ML-DFT-r2SCAN gives Y3IrPd2Sn3 (space group Fmmm) an ε2 at 3 eV excluding the intraband (Drude) term of 13.6.
ML-DFT-r2SCAN gives Al5TiO9 (space group P-1, No. 2) (at T = 300 K) a four-phonon percentage of the total scattering rate of heat-carrying phonons of 2.54.
ML-DFT-r2SCAN predicts that Pd4Pt4Ag (space group I4/mmm, No. 139) has a Fermi-level DOS including spin-orbit effects of 1.33 per eV per atom.
ML-r2SCAN and HSE06 predicts that CuMgF5 (space group P2_1/c, No. 14) has a sum of IR intensities of 1957 km/mol.